A fitted model's guesses for possibly hypothetical materials (not calculations):

[ML-r²SCAN+rVV10] Cs₂Ce₂US₆ [No. 14]: electron effective mass m* = 9.1 m0